## ordered CsIn0.5Ga0.5MoSeO8 (Fdd2, No. 43)
ML-r2SCAN results
electron band mass: 3.3 m₀

## Ag2Cl2CsI (P21/m, No. 11)
ML-r²SCAN+rVV10 results
electron band mass: 0.42 m₀

## AsF3P2Sr6 (C2/m, No. 12)
ML-r²SCAN+rVV10 results
electron band mass: 0.45 m₀

## CsGaP4Si3 (P21/m, No. 11)
ML-r2SCAN results
electron band mass: 0.51 m₀

## zirconium oxycarbonate (ZrO(CO3)) (P21/m, No. 11)
ML-r²SCAN+rVV10 results
electron band mass: 1.90 m₀

## BeFeMg14O16 (Pmmm, No. 47)
ML-r²SCAN+U results
electron band mass: 0.71 m₀

## Co3O8Zn2 (P-1, No. 2)
ML-r²SCAN+U results
electron band mass: 8.1 m₀

## CsMo(SO4)2 (Pbca)
ML-r²SCAN+U results
electron band mass: 10.4 m₀